Estimates for ideal, clean interfaces

SrRuO$_3$ (100)/t-HfO$_2$ (001) interface
functional: ML-r²SCAN+rVV10
remark: this method failed a lab check: work of separation
work of separation: 1.35 J m-2

P-62m TaN(11-20) on I4/mmm HfH2(101)
functional: ML-r²SCAN+rVV10
work of separation: 3.11 J m-2

Sc$_5$Ge$_3$ (10$\bar{1}$0)/Ba$_2$NF (10$\bar{1}$4) interface
functional: ML-r²SCAN+rVV10
remark: this method failed a lab check: work of separation
work of separation: 1.55 J m-2

Y$_2$C (10$\bar{1}$4)/SrCO$_3$ (101) interface
functional: ML-r²SCAN+rVV10
remark: this method failed a lab check: work of separation
work of separation: 0.87 J m-2

Nb$_4$N$_5$ (100)/LuN (100) interface
functional: ML-r²SCAN+rVV10
remark: this method failed a lab check: work of separation
work of separation: 1.48 J m-2

Fd-3m Bi2Sn2O7(110) on F-43m InAs(110)
functional: ML-r²SCAN+rVV10
work of separation: 0.6 J m-2

Ca$_3$PN (110)/Ag$_2$GeO$_3$ (001) interface
functional: ML-r²SCAN+rVV10
work of separation: 2.83 J m-2

Tl (0001)/KMnF$_3$ (100) interface
functional: ML-r²SCAN+rVV10
remark: this method failed a lab check: work of separation
work of separation: 0.51 J m-2

rock-salt NbN (100)/LaCuOS (001) interface
functional: ML-r²SCAN+rVV10
remark: this method failed a lab check: work of separation
work of separation: 1.34 J m-2

Ccce AuSn4(010) on P6/mmm ScB2(10-11)
functional: ML-r²SCAN+rVV10
work of separation: 1.83 J m-2

HfIr$_3$ (111)/LaBi (100) interface
functional: ML-r²SCAN+rVV10
work of separation: 2.52 J m-2

SrVO$_3$ (110)/CuAu (101) interface
functional: ML-r²SCAN+rVV10
remark: this method has passed no lab check, and failed one on pairs that react
work of separation: 0.87 J m-2

CuAl (001)/SrMoO$_4$ (001) interface
functional: ML-r²SCAN+rVV10
remark: this method failed a lab check: work of separation
work of separation: 1.07 J m-2

SiC$_2$N$_4$ (110)/KO (110) interface
functional: ML-r²SCAN+rVV10
work of separation: 0.6 J m-2

Os (10$\bar{1}$1)/FeNi$_3$ (110) interface
functional: ML-r²SCAN+rVV10
work of separation: 5.31 J m-2

Ni$_2$B (101)/NiSi (111) interface
functional: ML-r²SCAN+rVV10
work of separation: 4 J m-2

Mg$_2$SiO$_4$ (101)/BaHfN$_2$ (001) interface
functional: ML-r²SCAN+rVV10
work of separation: 1.68 J m-2

Mo$_5$Si$_3$ (100)/MnF$_2$ (100) interface
functional: ML-r²SCAN+rVV10
remark: this method failed a lab check: work of separation
work of separation: 1.21 J m-2

NaHF$_2$ (01$\bar{1}$2)/SnO$_2$ (110) interface
functional: ML-r²SCAN+rVV10
work of separation: 0.95 J m-2

HfTe$_3$ (001)/Pt (100) interface
functional: ML-r²SCAN+rVV10
work of separation: 1.89 J m-2

Ta$_5$N$_6$ (0001)/TlBiTe$_2$ (0001) interface
functional: ML-r²SCAN+rVV10
remark: this method failed a lab check: work of separation
work of separation: 1.43 J m-2

Sn-terminated Ti$_2$SnC (0001)/Cu (111) interface
functional: ML-r²SCAN+rVV10
remark: this method has passed no lab check, and failed one on pairs that react
work of separation: 2.4 J m-2

MgO$_2$H$_2$ (0001)/Rb$_2$PtC$_2$ (11$\bar{2}$0) interface
functional: ML-r²SCAN+rVV10
work of separation: 0.46 J m-2

LiGa (111)/CoPt (001) interface
functional: ML-r²SCAN+rVV10
work of separation: 3.27 J m-2